Estimates, from a fitted model

Columns: ML-estimated C_33 [GPa]; ML-estimated thermal conductivity k [W/(m K)]; ML-estimated highest phonon frequency [cm⁻¹]
barium bromide chloride 50 1.05 174
SeOF4 32 1.36 1003
Ru$_{0.94}$Ir$_{0.06}$ intermetallic 607 80 263
Cd$_{0.99}$Sr$_{0.01}$O$_2$H$_2$ 48 5.6 3548
cerium osmium germanide CeOs$_2$Ge$_2$ 210 12.1 287
YCo2B2C 280 25.3 1079
aluminum phosphide AlP$_3$ 120 7.1 492
rhombohedral thallium neodymium telluride TlNdTe$_2$ [R$\bar{3}$m] 54 0.99 129
copper nickel oxide CuNiO$_2$ 320 10.9 596
SrSn5Rh 110 10.3 193
Ca(RbO)$_2$ 69 1.87 366
CInO$_3$ 110 4.94 1491